Estimates for ideal, clean interfaces

| formula | theory | remark | work per unit area to separate the interface into two free surfaces [J/m²] |
|---|---|---|---|
| KCl(110)/CsF(110) junction | ML-r2SCAN+rVV10 | - | 0.7 |
| Fm-3m Au(100) on R-3m Sb2Te3(0001) | ML-r2SCAN+rVV10 | this method failed a lab check: work of separation | 1 |
| SrAg₅(112̄1)/TaSb₂(201̄) junction | ML-r2SCAN+rVV10 | - | 1.6 |
| α-W(110)/Hf₃AlN(001) junction | ML-r2SCAN+rVV10 | - | 4.3 |
| Co₂AlSi₂(112̄0)/Zr₃AlN(010) junction | ML-r2SCAN+rVV10 | - | 4.2 |
| NaBr(110)/BaSnF₆(112̄0) junction | ML-r2SCAN+rVV10 | - | 0.3 |
| Cu₂HgSiTe₄(001)/Ba₂SnO₄(001) junction | ML-r2SCAN+rVV10 | - | 0.8 |
| Pmn21 Cu2HgSiS4(110) on I41/amd ThSiO4(110) | ML-r2SCAN+rVV10 | - | 0.6 |
| ZrSiSe(001)/Ta₃Al₂C(100) junction | ML-r2SCAN+rVV10 | - | 1.6 |
| Al(100)/Ca₄Bi₂O(001) junction | ML-r2SCAN+rVV10 | this method failed a lab check: work of separation | 0.8 |
| Cr₂AlC(101̄0)/Ti₂GaC(0001) junction | ML-r2SCAN+rVV10 | - | 3.3 |
| P42/mnm RuO2(110) on Pm-3m RbCaF3(110) | ML-r2SCAN+rVV10 | this method failed a lab check: work of separation | 1.4 |